Surrogate-model predictions

| Crystal | Functional | Remark | Work of separation [J/m²] |
|---|---|---|---|
| Fm-3m Yb(110) on R-3c PrAlO3(10-14) | ML-predicted r2SCAN+rVV10 | this method failed a lab check: work of separation | 1.4 |
| half-Heusler ZrCoBi(110) on a rhombohedral RbSmS₂(101̄4) substrate | ML-predicted r2SCAN+rVV10 | - | 1.1 |
| P63/mmc SrIn2P2(0001) on P-3m1 La2O2S(0001) | ML-predicted r2SCAN+rVV10 | - | 0.8 |
| tetragonal Sn(100) on a β′-TaRu(101) substrate | ML-predicted r2SCAN+rVV10 | - | 2.9 |
| monoclinic YNbO₄(221̄) on a trigonal SrMg₂As₂(0001) substrate | ML-predicted r2SCAN+rVV10 | - | 1 |
| cubic ZrRu(100) on a matlockite-type PbBrF(001) substrate | ML-predicted r2SCAN+rVV10 | this method failed a lab check: work of separation | 1.6 |
| Im-3m W(100) on P63mc AlN(10-10) | ML-predicted r2SCAN+rVV10 | this method failed a lab check: work of separation | 3.2 |
| AlB2-type YSi₂(101̄0) on a tetragonal MgSiAs₂(101) substrate | ML-predicted r2SCAN+rVV10 | this method failed a lab check: work of separation | 1 |
| cubic Ir(100) on a ZrSi2-type HfGe₂(010) substrate | ML-predicted r2SCAN+rVV10 | - | 5.3 |
| fcc Ni(100) on an orthorhombic Sr₂Si(100) substrate | ML-predicted r2SCAN+rVV10 | this method failed a lab check: work of separation | 1.3 |
| cubic ZrRu(100) on a Td-WTe₂(001) substrate | ML-predicted r2SCAN+rVV10 | - | 1.8 |
| marcasite-type CuSe₂(010) on a cubic FeNi₃(100) substrate | ML-predicted r2SCAN+rVV10 | - | 2.4 |
| P63/mmc Ru(10-10) on Fdd2 PtF4(110) | ML-predicted r2SCAN+rVV10 | this method failed a lab check: work of separation | 2.4 |
| hexagonal Na₃As(101̄0) on a monoclinic HfS₃(001) substrate | ML-predicted r2SCAN+rVV10 | - | 0.4 |
| cubic NbC(100) on a bcc Nb(100) substrate | ML-predicted r2SCAN+rVV10 | - | 5 |
| Fd-3m LaRu2(110) on Pm-3m ErMg(110) | ML-predicted r2SCAN+rVV10 | - | 3.3 |